Rough figures, taken from calculations and perturbed at random

With approximate hybrid DFT (HSE06), we obtain for the complex formed by Zn at a substitutional site and the Na interstitial in Si a binding energy Eb for Fermi energy at the conduction band edge (positive = bound) of 1.44 eV.
With approximate hybrid DFT (HSE06), we obtain for the complex formed by a substitutional Al impurity at the Zr site and the H interstitial in monoclinic ZrO2 a binding energy Eb for Al_Zr^{×} + H_i^{•} ⇌ (Al_Zr-H_i)^{•} (positive = bound) of 0.09 eV.
Calculations on the complex formed by a substitutional Ca impurity at the Y site and a substitutional Zr impurity at the Y site in bixbyite Y2O3 with approximate hybrid DFT (HSE06) yield a binding energy Eb for Ca_Y′ + Zr_Y′ ⇌ (Ca_Y-Zr_Y)′′ (positive = bound) of 0.35 eV.
With approximate hybrid DFT (HSE06), we obtain for the complex formed by a substitutional O impurity at the N site and a substitutional O impurity at the N site in hexagonal BN (remark: the host may rearrange around O_N–O_N(-2)) a binding energy Eb for O_N′ + O_N′ ⇌ (O_N-O_N)′′ (positive = bound) of 2.66 eV.
With approximate hybrid DFT (HSE06), we obtain for the complex formed by a substitutional C impurity at the N site and an O monovacancy in orthorhombic Si2N2O (space group Cmc2_1, no. 36) a binding energy Eb for C_N′ + V_O′ ⇌ (C_N-V_O)′′ (positive = bound) of -0.53 eV.
With approximate hybrid DFT (HSE06), we obtain for the complex formed by a substitutional Mg impurity at the Al site and a substitutional Y impurity at the Al site in alpha-Al2O3 a binding energy Eb for Fermi energy at the valence band edge (positive = bound) of 0.07 eV.
Calculations on the complex formed by a substitutional Na impurity at the Zn site and a substitutional S impurity at the O site in ZnO with approximate hybrid DFT (HSE06) (remark: a level of Na_Zn may be missing) yield a binding energy Eb for Fermi energy at the conduction band edge (positive = bound) of -0.13 eV.
With approximate hybrid DFT (HSE06), we obtain for the complex formed by a substitutional B impurity at the Ge site and a Si monovacancy in zinc-blende Si0.5Ge0.5 (space group F-43m, no. 216) (ordered alloy phase) a binding energy Eb for B_Ge′ + V_Si^{•} + h⁺ ⇌ (B_Ge-V_Si)^{•} (positive = bound) of 0.2 eV.
Calculations on the complex formed by a substitutional C impurity at the O site and a substitutional W impurity at the Hf site in monoclinic ordered Hf0.5Zr0.5O2 (space group Pc, no. 7) (ordered alloy phase) with approximate hybrid DFT (HSE06) yield a binding energy Eb for C_O′′ + W_Hf^{••} ⇌ (C_O-W_Hf)^{×} (positive = bound) of 3.35 eV.
With approximate hybrid DFT (HSE06), we obtain for Zn on In's site next to interstitial F in bixbyite In2O3 (space group Ia-3) (remark: Zn_In–F_i can rearrange into a lower defect; F_i can rearrange into a lower defect) a binding energy Eb for Zn_In′ + F_i′ ⇌ (Zn_In-F_i)′′ (positive = bound) of -0.16 eV.
Calculations on La on Ca's site next to interstitial F in CaF2 (space group Fm-3m) with approximate hybrid DFT (HSE06) yield a binding energy Eb for La_Ca^{•} + F_i^{×} ⇌ (La_Ca-F_i)^{•} (positive = bound) of 0.3 eV.
With approximate hybrid DFT (HSE06), we obtain for O on N's site next to interstitial N in wurtzite AlN (space group P63mc) (remark: O_N–N_i(-2) has rearranged away from the named sites) a binding energy Eb for Fermi energy at the conduction band edge (positive = bound) of 3.85 eV.
With approximate hybrid DFT (HSE06), we obtain for Cu on Ga's site next to a vacancy of As in zinc-blende GaAs (space group F-43m) (remark: v_As can rearrange into a lower defect) a binding energy Eb for Cu_Ga^{×} + V_As^{•} ⇌ (Cu_Ga-V_As)^{•} (positive = bound) of 1.43 eV.
Calculations on the complex formed by a substitutional Mn impurity at the Ga site and the F interstitial in GaN with approximate hybrid DFT (HSE06) (remark: Mn_Ga–F_i can rearrange into a lower defect; F_i can rearrange into a lower defect) yield a binding energy Eb for Mn_Ga′ + F_i′ ⇌ (Mn_Ga-F_i)′′ (positive = bound) of -0.51 eV.
Calculations on the complex formed by a substitutional Al impurity at the Si site and a substitutional N impurity at the O site in tetragonal HfSiO4 (space group I4_1/amd, no. 141) with approximate hybrid DFT (HSE06) yield a binding energy Eb for neutral pair from neutral constituents (positive = bound) of 1.19 eV.
With approximate hybrid DFT (HSE06), we obtain for the complex formed by a substitutional Ga impurity at the Sn site and a substitutional Y impurity at the Sn site in tetragonal SnO a binding energy Eb for Ga_Sn^{•} + Y_Sn^{•} ⇌ (Ga_Sn-Y_Sn)^{••} (positive = bound) of 0.89 eV.
Calculations on the complex formed by a substitutional Cl impurity at the S site and a substitutional Cl impurity at the S site in 2H-MoS2 (space group P6_3/mmc, no. 194) with approximate hybrid DFT (HSE06) (remark: Cl_S–Cl_S(+2) has its parts in two layers) yield a binding energy Eb for Cl_S^{•} + Cl_S^{•} ⇌ (Cl_S-Cl_S)^{••} (positive = bound) of -0.31 eV.
With approximate hybrid DFT (HSE06), we obtain for a tungsten divacancy in 2H-WS2 (space group P6_3/mmc, no. 194) (remark: v_W–v_W(-2) may not be converged) a binding energy Eb for V_W′ + V_W′ ⇌ (V_W-V_W)′′ (positive = bound) of 1.73 eV.
Calculations on the complex formed by a substitutional Mg impurity at the Hf site and the Cu interstitial in baddeleyite-type HfO2 with approximate hybrid DFT (HSE06) yield a binding energy Eb for Mg_Hf′′ + Cu_i^{•} ⇌ (Mg_Hf-Cu_i)′ (positive = bound) of 1.49 eV.
With approximate hybrid DFT (HSE06), we obtain for the complex formed by a substitutional F impurity at the O site and a substitutional N impurity at the O site in rhombohedral LaAlO3 (space group R-3c, no. 167) (remark: the host may rearrange around F_O–N_O(+3); the host may rearrange around N_O(+2)) a binding energy Eb for F_O^{•} + N_O^{••} ⇌ (F_O-N_O)^{•••} (positive = bound) of -0.03 eV.
Calculations on the complex formed by a substitutional Sn impurity at the Ga site and the H interstitial in monoclinic InGaZnO4 (space group P2/m, no. 10) (ordered alloy phase) with approximate hybrid DFT (HSE06) yield a binding energy Eb for Fermi energy at the valence band edge (positive = bound) of -0.51 eV.
Calculations on the complex formed by a substitutional Ge impurity at the Si site and the O self-interstitial in alpha-quartz SiO2 with approximate hybrid DFT (HSE06) yield a binding energy Eb for Fermi energy at the valence band edge (positive = bound) of 0.69 eV.
With approximate hybrid DFT (HSE06), we obtain for the complex formed by a substitutional C impurity at the N site and the O interstitial in beta-Si3N4 (space group P6_3/m, no. 176) (remark: the host may rearrange around C_N–O_i(-3); the host may rearrange around O_i(-2)) a binding energy Eb for C_N′ + O_i′′ ⇌ (C_N-O_i)′′′ (positive = bound) of -0.63 eV.
Calculations on the complex formed by a Zn monovacancy and the H interstitial in cubic ZnS with approximate hybrid DFT (HSE06) (remark: the host may rearrange around v_Zn–H_i(+1)) yield a binding energy Eb for V_Zn^{×} + H_i^{•} ⇌ (V_Zn-H_i)^{•} (positive = bound) of 1.16 eV.